{"formula": "Ga3 Sr3 Zn1", "sg": "C2/m", "xc": "ML-r²SCAN", "plasma frequency [eV]": 2.59}
{"formula": "Hf15 O32 Si1", "sg": "Im-3m", "xc": "ML-r²SCAN", "mean lattice thermal conductivity with one isotope of each element at 300 K by the Boltzmann equation in r2SCAN [W/(m K)]": 4.5}